Machine-learning estimates, not calculations

Formula; System; Functional; Remark; +4/+2 level, VBM-referenced [eV]
polar orthorhombic HfO2; complex of Be at a Hf site and S replacing an O atom; ML-predicted HSE06; shallow levels aren't counted; 1.83